# Approximate values from a learned model for known or invented materials (not calculations)

We ran ML-r2SCAN+rVV10 with HSE06 band edges on monolayer WS2 on As(0001) (remark: this method failed a lab check) and found that its electron injection barrier is 0.5 eV. We ran ML-r2SCAN+rVV10 with HSE06 band edges on the PdBi₂–1L-Sb₂Te₃ interface (remark: this method failed a lab check) and found that its electron injection barrier is -0.3 eV.